Approximate values from a learned model for real and hypothetical materials (not calculations):

At the ML-r2SCAN meta-GGA level, AgYSiO4 [I-4, tetragonal] shows an effective mass of holes of 4.9 m₀.
According to an ML model of a calculation of effective masses (r2SCAN on HSE06+D3's structure, without spin-orbit coupling), In2GeI2 [R-3m, rhombohedral] has an average effective mass of holes of 0.42 m₀.
At the ML-r2SCAN+rVV10 level, C10H6N6O3 [P-1, triclinic] shows an effective mass of holes of 6.7 m₀.
At the ML-r2SCAN meta-GGA level, FeWO4Br [P-1, triclinic] shows an effective mass of holes of 3.02 m₀.
According to ML-r2SCAN meta-GGA, Pd2Ta2O7 [I-4] has an effective mass of holes of 4.6 m₀.
According to ML-r2SCAN meta-GGA, SrCuYSeS2 [Cmcm, orthorhombic] has an effective mass of holes of 1.01 m₀.
According to ML-r2SCAN meta-GGA, the rubidium gold sulfide Rb3AuS3 [P2/c, monoclinic] has an effective mass of holes of 3.2 m₀.
At the ML-r2SCAN+U level, Sr4Zn2WMoO12 [P-1, triclinic] shows an effective mass of holes of 1.77 m₀.
According to ML-r2SCAN meta-GGA, Pb3(SbO4)2 [P2_1/c, monoclinic] has an effective mass of holes of 3.3 m₀.
At the ML-r2SCAN+rVV10 level, Lu3N2SeBr [Pnma] shows an effective mass of holes of 0.80 m₀.
According to ML-r2SCAN+rVV10, CsKLaPuSe4 [P21/m] has an effective mass of holes of 2.94 m₀.
At the ML model of a calculation of effective masses (r2SCAN on HSE06's structure, without spin-orbit coupling) level, the calcium aluminum phosphide Ca3Al2P4 [Cm, monoclinic] shows an average effective mass of holes of 0.50 m₀.
According to ML-r2SCAN meta-GGA, the cadmium beryllium oxide Cd3BeO4 [Pnma, orthorhombic] has an effective mass of holes of 1.85 m₀.
At the ML-r2SCAN+rVV10 level, Si12H23NO6 [P1, triclinic] shows an effective mass of holes of 4.8 m₀.
According to ML-r2SCAN meta-GGA, the magnesium titanium fluoride MgTiF6 [Fm-3m, cubic] has an effective mass of holes of 3.6 m₀.
According to ML-r2SCAN meta-GGA, HgInPS [R3m] has an effective mass of holes of 0.46 m₀.
According to ML-r2SCAN+rVV10, B14H10Na2O6 [P2_1/c, monoclinic] has an effective mass of holes of 10.7 m₀.
According to ML-r2SCAN+rVV10, NiGeO3 [Amm2, orthorhombic] has an effective mass of holes of 3.13 m₀.
At the ML-r2SCAN+rVV10 level, the sodium lead telluride Na2Pb2Te3 [R-3m, rhombohedral] shows an effective mass of holes of 0.58 m₀.
At the ML-r2SCAN+rVV10 level, Na2VSbS2O2 [Cm, monoclinic] shows an effective mass of holes of 1.75 m₀.
At the ML-r2SCAN meta-GGA level, KLiHg3O4 [Cm] shows an effective mass of holes of 2.64 m₀.
At the ML-r2SCAN meta-GGA level, TlBF6 [P-31c, trigonal] shows an effective mass of holes of 10.7 m₀.
At the ML-r2SCAN+U level, the lithium chromium fluoride Li4CrF6 [P2_1/c, monoclinic] shows an effective mass of holes of 21.5 m₀.
According to ML-r2SCAN meta-GGA, the yttrium thallium gallium sulfide YTlGa2S6 [C2/c, monoclinic] has an effective mass of holes of 1.22 m₀.